ML estimates for known or invented materials (not first-principles results):

ML-r2SCAN+rVV10 gives the In (101)–bismite-structured Bi2O3 (010) interface (remark: this method failed a lab check) a work of separation W_sep of 0.5 J/m².
ML-DFT (r2SCAN) gives Re3Mn/a-HfSiO4 (remark: a learned potential made the glass) a work per unit area to separate the interface without relaxation of 1.7 J/m².
ML-r2SCAN+rVV10 gives a neutral As vacancy in Fr4Ba4CdTeAs4 (Cmcm) (As-rich) a formation enthalpy of 2.7 eV.
ML-r2SCAN+rVV10 predicts that SiGeSb2 (I-42d) has an electron band mass of 0.27 m_e.
ML-r2SCAN+rVV10 gives melt-quenched amorphous Ge18Se51Te31 (remark: a learned potential made the glass) a mass density of 4.7 g cm⁻³.
ML-DFT (r2SCAN) gives melt-quenched amorphous Ge7S90Si3 (remark: a learned potential made the glass) a static dielectric constant ε0 of 4.8.
ML-DFT (r2SCAN) gives Zr2ScRh6O6 (P3m1) a room-temperature resistivity of 27 μΩ·cm.
ML-r2SCAN+rVV10 gives Nb3N5(110) surface (Cmcm) an IP of 5.8 eV.
ML-DD-r2SCANH with spin-orbit coupling predicts that Al2Sn2O7 (Fd-3m) has an estimated bandgap of 4.8 eV.
ML-DFT (r2SCAN) predicts that Ba2Pb2Cu2TaO8I (P4/mmm) has a heat of formation of -2.0 eV per atom.
ML-DFT (r2SCAN) gives Hf2Si on diamond(001) an interfacial energy of 3.6 J/m².
ML-r2SCAN+rVV10 gives YCu3Se3 (R-3) a heat of formation of -0.8 eV per atom.
ML-DFT (r2SCAN) predicts that ZrSnO3 (R3m) (temperature: 300) has an isotope-pure κph at room temperature, averaged over directions (BTE, r2SCAN) of 6 W/(m·K).
ML-r2SCAN+rVV10 gives the Zn (0001)–B-terminated CuAl2-structured Ta2B (001) interface (remark: this method failed a lab check) a work of separation W_sep of 2.5 J/m².
ML-DFT (r2SCAN) predicts that BaMgTe4 (P4/nbm) has an incompressibility of 31 GPa.
ML-DFT (r2SCAN) predicts that the AlGaN2 (0001)–TiS interface has an interfacial energy of -0.1 J/m².
ML-DFT (r2SCAN) predicts that BaTi3Ni6GeB2 (Pmmm) has an estimated bandgap of 0.0 eV.
ML-HSE06 + SOC predicts that the junction between Ge0.90625Si0.09375 and Ge0.0625Si0.9375, (001) orientation, at the in-plane lattice constant of Ge (remark: this method failed a lab check) has an Ec(Si0.9375Ge0.0625) - Ec(Si0.09375Ge0.90625) of -0.7 eV.
ML-r2SCAN+rVV10 with HSE06 band edges gives HfO2 (001) (Pbca) on Ge (100) (Fd-3m) an Ev(HfO2) - Ev(Ge) of -4.6 eV.
ML-r2SCAN+rVV10 gives a NbN (100) (Fm-3m)/CoAl (111) (Pm-3m) stack (remark: this method failed a lab check) a work of separation W_sep of 3.4 J/m².
ML-r2SCAN+rVV10 gives melt-quenched amorphous Si0.52Sc0.26La0.12Zn0.1O1.71 (remark: a learned potential made the glass) a formation energy E_f of -3.2 eV per atom.
ML-DFT (r2SCAN) predicts that Sr4Bi10Mo3O28(22-1) surface (C2) has a surface energy γ of 0.5 J/m².
ML-DFT (r2SCAN) gives Pd2MgGa (R-3m) a modulus of rigidity (G) of 35 GPa.
ML-DFT (r2SCAN) gives the AlGaN2 (10-10)–PtGe interface an interfacial energy of 1.7 J/m².
ML-r2SCAN+rVV10 gives the AgMg (110)–TiO2-terminated cubic perovskite-structured BaTiO3 (001) interface (remark: this method failed a lab check) a work of separation W_sep of 1.5 J/m².
ML-DFT (r2SCAN) gives ErBiW2O9(111) surface (Pnma) (remark: 4f levels left out) an IP of 7.4 eV.
ML-r2SCAN+rVV10 predicts that double-layer AlOBr (remark: this method failed a lab check) has an ideal work of separation of 0.22 J/m².
ML-DFT (r2SCAN) gives InSiBPt (P21/c) a room-temperature resistivity of 36 μΩ·cm.
ML-r2SCAN with HSE06 band edges gives the AlGaN2 (10-10)–Re interface (remark: this method failed a lab check) an n-type SBH of 1.9 eV.
ML-DFT (r2SCAN) predicts that RhPd8Au2 (C2/m) has a bare plasma frequency ωpl of 4.5 eV.
ML-hybrid DFT (HSE06) predicts that S on P's site in K2AuP (Cmcm) (remark: further charges may be stable) has a trap level Et − Ev (+/0) of 1.5 eV.
ML-r2SCAN with HSE06 band edges predicts that Ti on Nb's site in Ba4Nb2SeO12 (R3m) (in the growth that favours it most) (remark: further charges may be stable) has a formation energy (EF = Eg/2) of -0.5 eV.